Rough figures, taken from calculations and perturbed at random.

Evaluating the valence offset (film less substrate) for As<sub>2</sub>Te<sub>3</sub>(001) [C2/m] on La<sub>2</sub>O<sub>3</sub>(01-11) [P-3m1] with approximate r²SCAN+rVV10 with HSE06 band edges gives about 1.7 eV.
The table lists the approximate r²SCAN+rVV10 with HSE06 band edges valence offset (film less substrate) for P63/mmc YSF(10-10) on Pm-3m KMgF3(110) as 4.53 eV.
The approximate HSE06 binding energy (positive if they attract) (between neutral defects) for the (Si<sub>B</sub> + V<sub>B</sub>) complex in zinc-blende BAs is 1.91 eV.
The hole barrier from the lower sheet into the upper obtained with approximate r²SCAN+rVV10 with HSE06 band edges for the WSe<sub>2</sub>/MoSe<sub>2</sub> vdW heterojunction (remark: this method failed a lab check: barrier for holes) is -0.3 eV.
For interstitial Cr diffusion in polar orthorhombic HfO<sub>2</sub> (+3 charge state, unpaired electrons: 3), approximate r2SCAN gives the upper bound on the migration barrier (in all three dimensions) as about 3.96 eV.
Entry for C-doped a-Ti<sub>0.50</sub>(Si,Ge)0.50/Si<sub>0.5</sub>Ge<sub>0.5</sub> contact sample 17 (dopant on Si site 1, plane 3, coordination: 3 Ge + 1 Si): approximate HSE06 with spin–orbit coupling shift of the electron barrier = about 0.02 eV.
We report the approximate r2SCAN migration barrier (in all three dimensions) for interstitial Mo diffusion in garnet Al<sub>5</sub>Y<sub>3</sub>O<sub>12</sub> (+2 charge state, unpaired electrons: 2) as about 0.6 eV.
The segregation energy (from the interior of Si) for interstitial Cl at the Si<sub>0.5</sub>Ge<sub>0.5</sub>/Si(110) interface (incorporated dose: 1.19x10^14 at/cm2) (remark: the alloy is an ordered stand-in), according to approximate r2SCAN, is about -0.18 eV.
Within the approximate HSE06 approximation, the segregation energy (from the interior of GaP) for Br as an interstitial at the interface of GaP on Si(001) (1.69×10¹⁴ per cm²) takes the value -0.5 eV.
Modelling B on Si's site next to interstitial H in α-quartz SiO2 (P3221) (remark: B_Si–H_i(-2) is lower with its parts further apart; the host may rearrange around B_Si–H_i(-2)) with approximate HSE06, one finds that the binding energy (positive if they attract) (Fermi level at the conduction band's bottom) is about -1.08 eV.
We consider the (V<sub>N</sub> + H<sub>i</sub>) complex in w-AlN, for which the approximate HSE06 transition level above valence band (0/-1) is about 4.60 eV.
Here the free energy of segregation to grain boundaries for Cd in Pd at 650 K is given by approximate r2SCAN as -0.16 eV.
